Machine-learning estimates, not calculations

Crystal & Space group & Case & Functional & Remark & Transition level above valence band (-1/-2) [eV] \\
\hline
polar orthorhombic HfO$_2$ & Pca2$_1$, #29 & complex formed by Fe replacing Hf and Ti replacing Hf & ML-predicted DFT-HSE06 & shallow levels aren't counted & 3.35 \\